K₃Ag₃Mo₂O₆F₆ (Cc) | ML-r2SCAN | shear modulus 14.1 GPa
RbAuP₂S₇ (C2/c) | ML-r²SCAN+rVV10 | ΔH_f -0.46 eV atom⁻¹
Zr₄Ta₂Ti₂NbSe₁₈ (C2/m) | ML-r²SCAN+rVV10 | bulk elastic modulus 34.1 GPa
Sr-terminated orthorhombic perovskite-type SrHfO₃(101) covered by Ga(010) | ML-r²SCAN+rVV10 with HSE06 band edges | φ_Bn 2.05 eV
VB2 on CdS(10-10) | ML-r2SCAN | interface energy 1.28 J/m^2
Ru(0001)/monolayer SnS₂ contact | ML-r²SCAN+rVV10 | unrelaxed work of separation W_sep 6.29 J/m^2
ordered Pd₂Sn₀.₅Si₀.₅ (Pmc2₁) | ML-r2SCAN | ω_p 3.84 eV
Sr₃Al₂N₄ (221) (C2/c), from the bulk band edges | ML-r2SCAN | ionization energy 2.56 eV
FeB₄ on a c-BN(001) substrate | ML-r²SCAN with HSE06 band edges (remark: this method failed a lab check) | φ_Bn 2.92 eV
monoclinic MoO₂(010)/MoO₃(100) Schottky contact | ML-r²SCAN+rVV10 with HSE06 band edges (remark: this method failed a lab check) | φ_Bn 0.33 eV
In₀.₆₂₅Al₀.₃₇₅As/In₀.₉₃₇₅Ga₀.₀₆₂₅As₀.₂₅P₀.₇₅ heterojunction, strained to InP (001) | ML-HSE06+SOC (remark: this method failed a lab check) | valence band discontinuity ΔE_v (positive if higher in In₀.₆₂₅Al₀.₃₇₅As) 0.14 eV
crystalline Ta₃AlN₄ on a ZrO₂ substrate | ML-r2SCAN (remark: a learned potential made the glass; this method failed a lab check) | effective work function 3.93 eV
Al₂TiTe₅ (C2/m) | ML-r²SCAN+rVV10 | ω_p 0.85 eV
Rh₃Pb₂Se₂ (R3̄m) | ML-r2SCAN | room-temperature resistivity 88 μΩ·cm
TlSbO4 (I41/amd), Tl migration by the vacancy mechanism, charge: 3, path: the easiest | ML-r²SCAN on a learned potential's paths | diffusion energy barrier 1.75 eV
PbCu16B15Se32 (I-4) | ML-r2SCAN | bulk elastic modulus 88 GPa
amorphous In79Sn17W4 oxide | ML-r2SCAN (remark: a learned potential made the glass) | ε_s 16.6
Pd₂Si(0001)/rhombohedral GeTe(112̄0) Schottky contact | ML-r²SCAN+rVV10 with HSE06 band edges (remark: this method failed a lab check) | φ_Bn 0.66 eV
yttrium(III) oxide (Y₂O₃) (Ia3̄), N substitutional on O (N(O)) | ML-r²SCAN with HSE06 band edges (remark: further charges may be stable) | trap level E_t − E_v (-/0) 2.42 eV
Ca₂Sc₄P₃O₂ (I4/mmm) | ML-r2SCAN | ΔH_f -2.14 eV atom⁻¹
Al₂Te₂S (Cc) | ML-DD-r²SCANH with spin-orbit coupling | estimated energy band gap 3.12 eV
Ho₀.₅Be₀.₅O₁.₇₁N₀.₁₉/Si stack | ML-r²SCAN with hybrid band edges (remark: a learned potential made the glass; this method failed a lab check; 4f levels left out) | conduction-band offset ΔE_c (Ho₀.₅Be₀.₅O₁.₇₁N₀.₁₉ relative to Si) 1.61 eV
Ba2SrTeO6 (C2/m), (110) surface, from the bulk band edges | ML-HSE06 | ionization energy 4.40 eV
Ge₀.₄₁Nb₀.₃₅La₀.₁₆Bi₀.₀₈O₂.₀₅₅ glass | ML-r²SCAN with HSE06's shift (remark: a learned potential made the glass; this method failed a lab check) | estimated Tauc gap 4.44 eV